Learned estimates of DFT results for known or invented materials (not simulated directly)

[ML-r2SCAN+U] KNi(CO3)Cl (P-6c2): electron mass (in the ab plane) = 13.5 m_e
[ML-r2SCAN] Cd3Te3RhPb3O18 (R-3, rhombohedral): electron mass (in the ab plane) = 3.3 m_e
[ML-r2SCAN] scheelite-type NaBiMo2O8 (I-4, tetragonal): electron mass (in the ab plane) = 1.33 m_e
[ML-r2SCAN] LaZn2MnH8 (P-3m1, trigonal): electron mass (in the ab plane) = 1.13 m_e